{"formula": "Lu2Yb4Se3S6", "sg": "P21/m, monoclinic", "xc": "ML-r2SCAN+rVV10", "bandwidth of hyperbolic dispersion [eV]": 0.000}
{"formula": "HfFeGe2", "sg": "Cmm2", "xc": "ML-DFT (r2SCAN)", "vibrational Helmholtz free energy at 100 K [meV/atom]": 27.1}
{"formula": "Ba3Rb2K4Br18", "sg": "P-1, triclinic", "xc": "ML-r2SCAN+SOC", "spin-splitting parameter α of the valence band [eV Å]": 0.0000}
{"formula": "LaAsSb2", "sg": "P4/mmm, tetragonal", "xc": "ML-r2SCAN+rVV10", "square root of the mean-square Fermi velocity [×10⁵ m/s]": 9.6}
{"formula": "Cr6As3Se2S", "sg": "C2/m, monoclinic", "xc": "ML-DFT (r2SCAN)", "elastic tensor component C13 [GPa]": 55}
{"formula": "Al3Ni4Ru2", "sg": "F-43m", "xc": "ML-DFT (r2SCAN)", "spin polarisation at the Fermi level [%]": -25}
{"formula": "honeycomb layered Co2Na3SbO6", "case": "at 300 kelvin", "xc": "ML-r2SCAN+U", "median phonon group velocity (heat-carrying modes) [km/s]": 3.51}
{"formula": "VO(HCO2)2", "sg": "P4212", "xc": "ML-r2SCAN+U+rVV10", "maximum magnetic moment on an individual atom [μ_B]": 0.81}
{"formula": "NiNa3H5", "sg": "P4/mbm, tetragonal", "xc": "ML-r2SCAN shifted to the HSE06 gap", "RI at 589 nm": 1.93}
{"formula": "Ti5SnB2", "sg": "I4/mcm", "xc": "ML-DFT (r2SCAN)", "imaginary part of the interband dielectric function at 1.5 eV": 20.5}
{"formula": "AlCr5As", "sg": "P4/mmm, tetragonal", "xc": "ML-DFT (r2SCAN)", "ε_2 at 633 nm": 20.5}
{"formula": "Al2GaInLa4", "sg": "R-3m, rhombohedral", "xc": "ML-DFT (r2SCAN)", "plasma frequency along the direction where it is highest [eV]": 2.99}